# Predictions of a model fitted to DFT for known or invented materials (not calculations)

With ML-HSE06 + spin-orbit coupling, we obtain for the Zn$_x$Cd$_{1-x}$Se (x = 0.25)/In$_x$Ga$_{1-x}$Sb (x = 0.5) heterojunction, coherently strained to (110)-oriented In$_{0.5}$Ga$_{0.5}$Sb (remark: this method failed a lab check) a conduction-band offset (In$_{0.5}$Ga$_{0.5}$Sb minus Zn$_{0.25}$Cd$_{0.75}$Se) of 0.50 eV.
Calculations on the Al$_x$Ga$_{1-x}$As (x = 0.125)/In$_{0.3125}$Al$_{0.5625}$Ga$_{0.125}$As heterojunction, coherently strained to (001)-oriented In$_{0.375}$Al$_{0.625}$As with ML-HSE06 + spin-orbit coupling (remark: this method failed a lab check) yield a conduction-band offset (In$_{0.3125}$Al$_{0.5625}$Ga$_{0.125}$As minus Al$_{0.125}$Ga$_{0.875}$As) of 0.26 eV.
With ML-HSE06 + spin-orbit coupling, we obtain for MgS0.875Se0.125/CdSe on InP(001) (remark: this method failed a lab check) a conduction-band offset (CdSe minus MgS$_{0.875}$Se$_{0.125}$) of -1.46 eV.
With ML-HSE06 + spin-orbit coupling, we obtain for the In$_x$Ga$_{1-x}$Sb (x = 0.4375)/In$_{0.1875}$Al$_{0.8125}$As$_{0.25}$Sb$_{0.75}$ heterojunction, coherently strained to (001)-oriented GaSb (remark: this method failed a lab check) a conduction-band offset (In$_{0.1875}$Al$_{0.8125}$As$_{0.25}$Sb$_{0.75}$ minus In$_{0.4375}$Ga$_{0.5625}$Sb) of 0.53 eV.
With ML-HSE06 + spin-orbit coupling, we obtain for Al0.8125Ga0.1875As/In0.0625Al0.5625Ga0.375As0.3125P0.6875 on Al0.5Ga0.5As(001) (remark: this method failed a lab check) a conduction-band offset (In$_{0.0625}$Al$_{0.5625}$Ga$_{0.375}$As$_{0.3125}$P$_{0.6875}$ minus Al$_{0.8125}$Ga$_{0.1875}$As) of -0.18 eV.
Calculations on GaSb/Al0.125Ga0.875Sb on InP(001) with ML-HSE06 + spin-orbit coupling (remark: this method failed a lab check) yield a conduction-band offset (Al$_{0.125}$Ga$_{0.875}$Sb minus GaSb) of 0.00 eV.
With ML-HSE06 + spin-orbit coupling, we obtain for the Al$_x$Ga$_{1-x}$As (x = 0.625)/Al$_x$Ga$_{1-x}$As (x = 0.5) heterojunction, coherently strained to (001)-oriented GaAs (remark: this method failed a lab check) a conduction-band offset (Al$_{0.5}$Ga$_{0.5}$As minus Al$_{0.625}$Ga$_{0.375}$As) of 0.07 eV.
With ML-HSE06 + spin-orbit coupling, we obtain for Zn0.5625Cd0.4375Se/In0.625Ga0.375As on InP(110) (remark: this method failed a lab check) a conduction-band offset (In$_{0.625}$Ga$_{0.375}$As minus Zn$_{0.5625}$Cd$_{0.4375}$Se) of -0.29 eV.
Calculations on the Ge$_{1-x}$Sn$_x$ (x = 0.125)/Si$_{1-x}$Ge$_x$ (x = 0.4375) heterojunction, coherently strained to (001)-oriented Ge with ML-HSE06 + spin-orbit coupling (remark: this method failed a lab check) yield a conduction-band offset (Si$_{0.5625}$Ge$_{0.4375}$ minus Ge$_{0.875}$Sn$_{0.125}$) of -0.33 eV.
With ML-HSE06 + spin-orbit coupling, we obtain for the InAs/In$_{0.0625}$Al$_{0.5625}$Ga$_{0.375}$As$_{0.4375}$Sb$_{0.5625}$ heterojunction, coherently strained to (001)-oriented InP (remark: this method failed a lab check) a conduction-band offset (In$_{0.0625}$Al$_{0.5625}$Ga$_{0.375}$As$_{0.4375}$Sb$_{0.5625}$ minus InAs) of 1.20 eV.
With ML-HSE06 + spin-orbit coupling, we obtain for Al0.125Ga0.875N/In0.1875Al0.5Ga0.3125N on Al0.25Ga0.75N(0001) (remark: this method failed a lab check) a conduction-band offset (In$_{0.1875}$Al$_{0.5}$Ga$_{0.3125}$N minus Al$_{0.125}$Ga$_{0.875}$N) of -0.15 eV.
Calculations on the In$_{0.0625}$Al$_{0.9375}$As$_{0.4375}$P$_{0.5625}$/In$_x$Ga$_{1-x}$P (x = 0.5) heterojunction, coherently strained to (001)-oriented In$_{0.25}$Ga$_{0.75}$As with ML-HSE06 + spin-orbit coupling (remark: this method failed a lab check) yield a conduction-band offset (In$_{0.5}$Ga$_{0.5}$P minus In$_{0.0625}$Al$_{0.9375}$As$_{0.4375}$P$_{0.5625}$) of 0.17 eV.
With ML-HSE06 + spin-orbit coupling, we obtain for the Mg$_{0.375}$Cd$_{0.125}$Zn$_{0.5}$O/In$_x$Al$_{1-x}$N (x = 0.1875) heterojunction, coherently strained to (10$\bar{1}$0)-oriented GaN (remark: this method failed a lab check) a conduction-band offset (In$_{0.1875}$Al$_{0.8125}$N minus Mg$_{0.375}$Cd$_{0.125}$Zn$_{0.5}$O) of 0.46 eV.
Calculations on the ZnTe/InP heterojunction, coherently strained to (001)-oriented InP with ML-HSE06 + spin-orbit coupling (remark: this method failed a lab check) yield a conduction-band offset (InP minus ZnTe) of -1.13 eV.
Calculations on the In$_x$Ga$_{1-x}$As (x = 0.3125)/Al$_x$Ga$_{1-x}$P (x = 0.625) heterojunction, coherently strained to (001)-oriented InP with ML-HSE06 + spin-orbit coupling (remark: this method failed a lab check) yield a conduction-band offset (Al$_{0.625}$Ga$_{0.375}$P minus In$_{0.3125}$Ga$_{0.6875}$As) of 0.33 eV.
With ML-HSE06 + spin-orbit coupling, we obtain for the Al$_x$Ga$_{1-x}$Sb (x = 0.6875)/InP heterojunction, coherently strained to (001)-oriented GaSb (remark: this method failed a lab check) a conduction-band offset (InP minus Al$_{0.6875}$Ga$_{0.3125}$Sb) of -0.95 eV.
With ML-HSE06 + spin-orbit coupling, we obtain for the GaSb/In$_{0.875}$Ga$_{0.125}$P$_{0.4375}$Sb$_{0.5625}$ heterojunction, coherently strained to (001)-oriented AlSb (remark: this method failed a lab check) a conduction-band offset (In$_{0.875}$Ga$_{0.125}$P$_{0.4375}$Sb$_{0.5625}$ minus GaSb) of -0.35 eV.
With ML-HSE06 + spin-orbit coupling, we obtain for the In$_{0.0625}$Ga$_{0.9375}$P$_{0.125}$Sb$_{0.875}$/In$_{0.375}$Ga$_{0.625}$As$_{0.3125}$Sb$_{0.6875}$ heterojunction, coherently strained to (001)-oriented GaSb (remark: this method failed a lab check) a conduction-band offset (In$_{0.375}$Ga$_{0.625}$As$_{0.3125}$Sb$_{0.6875}$ minus In$_{0.0625}$Ga$_{0.9375}$P$_{0.125}$Sb$_{0.875}$) of -0.26 eV.
Calculations on AlP/In0.3125Al0.5625Ga0.125P on GaAs(001) with ML-HSE06 + spin-orbit coupling (remark: this method failed a lab check) yield a conduction-band offset (In$_{0.3125}$Al$_{0.5625}$Ga$_{0.125}$P minus AlP) of 0.34 eV.
With ML-HSE06 + spin-orbit coupling, we obtain for the Hg$_x$Mg$_{1-x}$Se (x = 0.5)/In$_{0.25}$Al$_{0.75}$As$_{0.1875}$Sb$_{0.8125}$ heterojunction, coherently strained to (001)-oriented ZnTe (remark: this method failed a lab check) a conduction-band offset (In$_{0.25}$Al$_{0.75}$As$_{0.1875}$Sb$_{0.8125}$ minus Hg$_{0.5}$Mg$_{0.5}$Se) of 1.24 eV.
With ML-HSE06 + spin-orbit coupling, we obtain for the Al$_x$Ga$_{1-x}$As (x = 0.75)/In$_{0.375}$Al$_{0.625}$As$_{0.5625}$P$_{0.4375}$ heterojunction, coherently strained to (001)-oriented In$_{0.375}$Al$_{0.625}$As (remark: this method failed a lab check) a conduction-band offset (In$_{0.375}$Al$_{0.625}$As$_{0.5625}$P$_{0.4375}$ minus Al$_{0.75}$Ga$_{0.25}$As) of 0.01 eV.
Calculations on the Zn$_{0.125}$Cd$_{0.875}$S$_{0.125}$Se$_{0.875}$/InP heterojunction, coherently strained to (110)-oriented InP with ML-HSE06 + spin-orbit coupling (remark: this method failed a lab check) yield a conduction-band offset (InP minus Zn$_{0.125}$Cd$_{0.875}$S$_{0.125}$Se$_{0.875}$) of 0.24 eV.
Calculations on the In$_{0.5625}$Ga$_{0.4375}$As$_{0.125}$P$_{0.875}$/In$_x$Ga$_{1-x}$Sb (x = 0.5) heterojunction, coherently strained to (001)-oriented AlAs$_{0.875}$P$_{0.125}$ with ML-HSE06 + spin-orbit coupling (remark: this method failed a lab check) yield a conduction-band offset (In$_{0.5}$Ga$_{0.5}$Sb minus In$_{0.5625}$Ga$_{0.4375}$As$_{0.125}$P$_{0.875}$) of -0.18 eV.
With ML-HSE06 + spin-orbit coupling, we obtain for the CdTe/Hg$_{0.375}$Cd$_{0.625}$S$_{0.3125}$Te$_{0.6875}$ heterojunction, coherently strained to (001)-oriented CdTe (remark: this method failed a lab check) a conduction-band offset (Hg$_{0.375}$Cd$_{0.625}$S$_{0.3125}$Te$_{0.6875}$ minus CdTe) of -0.71 eV.
With ML-HSE06 + spin-orbit coupling, we obtain for the In$_{0.375}$Ga$_{0.625}$As$_{0.4375}$Sb$_{0.5625}$/InAs$_{1-x}$P$_x$ (x = 0.875) heterojunction, coherently strained to (001)-oriented In$_{0.5}$Al$_{0.5}$As (remark: this method failed a lab check) a conduction-band offset (InAs$_{0.125}$P$_{0.875}$ minus In$_{0.375}$Ga$_{0.625}$As$_{0.4375}$Sb$_{0.5625}$) of -0.11 eV.
Calculations on the InAs/CdS heterojunction, coherently strained to (001)-oriented InP with ML-HSE06 + spin-orbit coupling (remark: this method failed a lab check) yield a conduction-band offset (CdS minus InAs) of 0.28 eV.
With ML-HSE06 + spin-orbit coupling, we obtain for the ZnSe$_{1-x}$Te$_x$ (x = 0.6875)/InP heterojunction, coherently strained to (001)-oriented In$_{0.5}$Al$_{0.5}$As (remark: this method failed a lab check) a conduction-band offset (InP minus ZnSe$_{0.3125}$Te$_{0.6875}$) of -0.74 eV.
Calculations on the In$_{0.0625}$Al$_{0.3125}$Ga$_{0.625}$Sb/In$_x$Al$_{1-x}$Sb (x = 0.1875) heterojunction, coherently strained to (001)-oriented GaSb with ML-HSE06 + spin-orbit coupling (remark: this method failed a lab check) yield a conduction-band offset (In$_{0.1875}$Al$_{0.8125}$Sb minus In$_{0.0625}$Al$_{0.3125}$Ga$_{0.625}$Sb) of 0.18 eV.
With ML-HSE06 + spin-orbit coupling, we obtain for the In$_x$Ga$_{1-x}$As (x = 0.875)/Al$_{0.625}$Ga$_{0.375}$As$_{0.25}$Sb$_{0.75}$ heterojunction, coherently strained to (001)-oriented InP$_{0.5625}$Sb$_{0.4375}$ (remark: this method failed a lab check) a conduction-band offset (Al$_{0.625}$Ga$_{0.375}$As$_{0.25}$Sb$_{0.75}$ minus In$_{0.875}$Ga$_{0.125}$As) of 1.22 eV.
Calculations on the Al$_x$Ga$_{1-x}$P (x = 0.3125)/GaP heterojunction, coherently strained to (110)-oriented GaAs$_{0.875}$P$_{0.125}$ with ML-HSE06 + spin-orbit coupling (remark: this method failed a lab check) yield a conduction-band offset (GaP minus Al$_{0.3125}$Ga$_{0.6875}$P) of 0.04 eV.
Calculations on the In$_{0.75}$Al$_{0.25}$As$_{0.625}$Sb$_{0.375}$/In$_x$Al$_{1-x}$As (x = 0.625) heterojunction, coherently strained to (001)-oriented InAs$_{0.625}$P$_{0.375}$ with ML-HSE06 + spin-orbit coupling (remark: this method failed a lab check) yield a conduction-band offset (In$_{0.625}$Al$_{0.375}$As minus In$_{0.75}$Al$_{0.25}$As$_{0.625}$Sb$_{0.375}$) of -0.01 eV.
Calculations on the Al$_x$Ga$_{1-x}$As (x = 0.5625)/Hg$_x$Cd$_{1-x}$S (x = 0.375) heterojunction, coherently strained to (110)-oriented Ge with ML-HSE06 + spin-orbit coupling (remark: this method failed a lab check) yield a conduction-band offset (Hg$_{0.375}$Cd$_{0.625}$S minus Al$_{0.5625}$Ga$_{0.4375}$As) of -1.30 eV.